Output of a DFT surrogate (not calculations).

SnZrS3 (space group Pnma), P-on-S substitution
functional: ML-r2SCAN+rVV10 with HSE06 band edges
remark: further charges may be stable
(0/-) defect level below the bottom of the conduction band: 1.24 eV

SrGa2O4 (space group P21/c), Li on Sr's site
functional: ML-r2SCAN with HSE06 band edges
remark: further charges may be stable
(0/-) defect level below the bottom of the conduction band: 3.43 eV

Be3CdS4 (space group P-43m), Li-on-Cd substitution
functional: ML-HSE06
remark: further charges may be stable
(0/-) defect level below the bottom of the conduction band: 3.42 eV

HgCd2Se2S (space group Cmc21), Li on Cd's site
functional: ML-HSE06
remark: further charges may be stable
(0/-) defect level below the bottom of the conduction band: 1.17 eV

lithium orthogermanate (Li4GeO4) (space group P-1), Cr-on-Ge substitution
functional: ML-HSE06
remark: further charges may be stable
(0/-) defect level below the bottom of the conduction band: 1.21 eV

BaZrCl6 (space group Cmme), Cl vacancy
functional: ML-DD-RSH-CAM
remark: further charges may be stable
(0/-) defect level below the bottom of the conduction band: 0.66 eV

CdCu2SiTe2Se2 (space group Fmm2), Ru-on-Si substitution
functional: ML-HSE06
remark: further charges may be stable
(0/-) defect level below the bottom of the conduction band: 0.38 eV

NbCu3Te4 (space group P-43m), Hf-on-Nb substitution
functional: ML-r2SCAN+rVV10 with HSE06 band edges
remark: further charges may be stable
(0/-) defect level below the bottom of the conduction band: 1.48 eV